At the ML-r2SCAN+U+rVV10 and HSE06 level, triclinic Co5Ga5Ti2O24 [P1] shows an ionic permittivity of 10.9.
At the ML-r2SCAN and r2SCAN+rVV10 level, BaSb2Te4 [R-3m] shows an ionic permittivity of 50.
At the ML-r2SCAN+U and HSE06 level, RbBaFeO3 [C2/m] shows an ionic permittivity of 9.1.
At the ML-r²SCAN level, trigonal YbTbO3 [P-3m1] shows an ionic permittivity of 16.6.
According to ML-r²SCAN, BaCa2O3 [Pmma] has an ionic permittivity of 15.5.
At the ML-r2SCAN+U and HSE06 level, rhombohedral SrFe2O7B2 [R32] shows an ionic permittivity of 3.83.
At the ML-r²SCAN level, tetragonal Zr2Y2O5Se2 [I4/mmm] shows an ionic permittivity of 11.2.
According to ML-r²SCAN, monoclinic Mg2CsFrB6F24 [P21] has an ionic permittivity of 2.37.
At the ML-r2SCAN and r2SCAN+rVV10 level, Cs2GeSe3 [C2/m] shows an ionic permittivity of 3.21.
According to ML-r²SCAN, tetragonal MgCu2GeSe4 [I-4] has an ionic permittivity of 1.97.
At the ML-r2SCAN and r2SCAN+rVV10 level, orthorhombic CdYRbSe3 [Cmcm] shows an ionic permittivity of 6.2.
According to ML-r²SCAN, orthorhombic CaGe6N8 [Imm2] has an ionic permittivity of 10.5.